# Machine-learning estimates for materials that may not exist

1. non-crystalline gallium lutetium oxynitride (Ga0.71Lu0.29O0.6N0.6): ML-r2SCAN with HSE06's shift (remark: a learned potential made the glass; this method failed a lab check) predicted optical band gap E_g from the Tauc plot 2.9 eV
2. non-crystalline S0.47Ge0.21Sb0.16Te0.16: ML-r2SCAN with HSE06's shift (remark: a learned potential made the glass; this method failed a lab check) predicted optical band gap E_g from the Tauc plot 1.4 eV
3. amorphous Zn62Mo21Mg17 oxide: ML-r2SCAN with HSE06's shift (remark: a learned potential made the glass; this method failed a lab check) predicted optical band gap E_g from the Tauc plot 3.5 eV
4. non-crystalline zirconium boron scandium hafnium oxynitride (Zr0.39B0.23Sc0.19Hf0.19O1.193N0.398): ML-r2SCAN with HSE06's shift (remark: a learned potential made the glass; this method failed a lab check) predicted optical band gap E_g from the Tauc plot 3.8 eV
5. non-crystalline Se0.74As0.18In0.08: ML-r2SCAN with HSE06's shift (remark: a learned potential made the glass; this method failed a lab check) predicted optical band gap E_g from the Tauc plot 1.4 eV
6. amorphous Si65B22Al13 oxide: ML-r2SCAN with HSE06's shift (remark: a learned potential made the glass; this method failed a lab check) predicted optical band gap E_g from the Tauc plot 7.5 eV
7. non-crystalline Hf0.6Si0.26Ge0.14Ox: ML-r2SCAN with HSE06's shift (remark: a learned potential made the glass; this method failed a lab check) predicted optical band gap E_g from the Tauc plot 5.6 eV
8. non-crystalline Se0.67S0.27Ge0.06: ML-r2SCAN with HSE06's shift (remark: a learned potential made the glass; this method failed a lab check) predicted optical band gap E_g from the Tauc plot 1.7 eV
9. non-crystalline Pb0.7K0.22Ge0.08O0.97: ML-r2SCAN with HSE06's shift (remark: a learned potential made the glass; this method failed a lab check) predicted optical band gap E_g from the Tauc plot 2.6 eV
10. non-crystalline Zr0.76Al0.14Hf0.1Ox: ML-r2SCAN with HSE06's shift (remark: a learned potential made the glass; this method failed a lab check) predicted optical band gap E_g from the Tauc plot 5.2 eV
11. non-crystalline tantalum aluminum oxynitride (Ta0.77Al0.23O1.088N0.788): ML-r2SCAN with HSE06's shift (remark: a learned potential made the glass; this method failed a lab check) predicted optical band gap E_g from the Tauc plot 3.4 eV
12. non-crystalline Nb0.84Hf0.16Ox: ML-r2SCAN with HSE06's shift (remark: a learned potential made the glass; this method failed a lab check) predicted optical band gap E_g from the Tauc plot 4.2 eV